Surrogate-model predictions

When As on In's site next to interstitial N in bixbyite In2O3 (space group Ia-3) is calculated with ML-predicted hybrid DFT (HSE06) (remark: shallow levels aren't counted), the transition level (3+/+) above Ev is 1.19 eV.
When the (Si_Ge + Se_O) complex in rutile GeO2 (space group P42/mnm) is calculated with ML-hybrid DFT (HSE06), the pair binding energy for Fermi energy at mid-gap (energy released on pairing) is -0.11 eV.
When F on O's site next to interstitial F in beta-Ga2O3 (space group C2/m) is calculated with surrogate hybrid DFT (HSE06), the pair binding energy for F_O^+ + F_i^0 → (F_O-F_i)^+ (energy released on pairing) is 0.3 eV.
We ran ML-DFT (r2SCAN) on Y migration by the interstitial mechanism in HfZrO4 (space group Pc) (ordered ferroelectric, charge +3) and found that its migration barrier is 2.39 eV.
We ran surrogate hybrid DFT (HSE06) on the (H_i + Be_Ti) complex in anatase TiO2 (remark: shallow levels aren't counted) and found that its double donor level (2+/+) above Ev is 0.68 eV.
We ran estimated hybrid DFT (HSE06) on the (Te_O + As_Si) complex in alpha-quartz SiO2 (space group P3221) and found that its pair binding energy for Fermi energy at the valence band edge (energy released on pairing) is -0.79 eV.
When the (Fe_i + C_Si) complex in Si2N2O (space group Cmc21) is calculated with estimated hybrid DFT (HSE06), the pair binding energy for Fermi energy at the conduction band edge (energy released on pairing) is 0.96 eV.
We ran ML-DFT (r2SCAN) on diffusion of O-site Se via O vacancies in tetragonal ZrO2 (space group P42/nmc) (net charge 0) and found that its migration barrier is 2.97 eV.
When the (Ge_Zn + Be_In) complex in InGaZnO4 (space group P2/m) (an ordered alloy) is calculated with ML-hybrid DFT (HSE06) (remark: shallow levels aren't counted), the double donor level (2+/+) below Ec is 2.79 eV.
When the (v_C + Ca_C) complex in 4H-SiC is calculated with ML-estimated hybrid DFT (HSE06) (remark: shallow levels aren't counted), the triple donor level (3+/2+) above Ev is 0.17 eV.
We ran ML-predicted hybrid DFT (HSE06) on the (Li_i + C_W) complex in tungstenite (WS2) (space group P63/mmc) (remark: shallow levels aren't counted) and found that its acceptor level (0/-) above Ev is 0.36 eV.
We ran ML-predicted hybrid DFT (HSE06) on the (Sn_Ge + S_Si) complex in zincblende SiGe (space group F-43m) (an ordered alloy) and found that its pair binding energy for S_Si^0 + Sn_Ge^0 → (S_Si-Sn_Ge)^0 (energy released on pairing) is 0.32 eV.
When Ca on Y's site next to In on Y's site in cubic Y2O3 (space group Ia-3) is calculated with ML-predicted hybrid DFT (HSE06), the pair binding energy for neutral defects (energy released on pairing) is 0.27 eV.
When a vanadium interstitial defect paired with a Ta-for-W substitution in 2H-WSe2 is calculated with ML-predicted hybrid DFT (HSE06), the pair binding energy for Ta_W^- + vanadium_i^+ → (Ta_W-vanadium_i)^0 (energy released on pairing) is 0.56 eV.
We ran estimated hybrid DFT (HSE06) on the (Se_O + La_Zr) complex in ZrSiO4 (space group I41/amd) and found that its pair binding energy for La_Zr^- + Se_O^+ → (La_Zr-Se_O)^0 (energy released on pairing) is 0.63 eV.
We ran ML-hybrid DFT (HSE06) on Nb on Hf's site next to interstitial C in monoclinic HfO2 (space group P21/c) and found that its pair binding energy for neutral defects (energy released on pairing) is 1.13 eV.
When the (P_N + Na_Ga) complex in wurtzite GaN is calculated with surrogate hybrid DFT (HSE06) (remark: shallow levels aren't counted), the transition level (4+/2+) above Ev is 0.4 eV.
We ran ML-hybrid DFT (HSE06) on the (Si_O + C_Al) complex in alpha-Al2O3 and found that its pair binding energy for C_Al^+ + Si_O^2+ → (C_Al-Si_O)^3+ (energy released on pairing) is 3.82 eV.
We ran ML-estimated hybrid DFT (HSE06) on the (In_Al + Be_Al) complex in wurtzite AlN (space group P63mc) and found that its pair binding energy for Be_Al^0 + In_Al^0 → (Be_Al-In_Al)^0 (energy released on pairing) is 0.09 eV.
We ran ML-DFT (r2SCAN) on diffusion of O-site S via O vacancies in garnet Y3Al5O12 (space group Ia-3d) (net charge 0) and found that its migration barrier is 3.71 eV.
We ran ML-estimated hybrid DFT (HSE06) on the (Zn_i + Sc_Zn) complex in B4 ZnO and found that its pair binding energy for Sc_Zn^+ + Zn_i^2+ → (Sc_Zn-Zn_i)^3+ (energy released on pairing) is -0.93 eV.
We ran ML-estimated hybrid DFT (HSE06) on the (I_Si + Ag_Si) complex in c-Si and found that its pair binding energy for neutral defects (energy released on pairing) is 2.73 eV.
When the (Ni_i + Mn_Ca) complex in fluorite CaF2 is calculated with surrogate hybrid DFT (HSE06), the pair binding energy for Mn_Ca^0 + Ni_i^2+ → (Mn_Ca-Ni_i)^2+ (energy released on pairing) is 0.73 eV.
When Au interstitial migration in rhombohedral YOF (space group R-3m) (singly negative) is calculated with ML-DFT (r2SCAN), the migration barrier is 1.34 eV.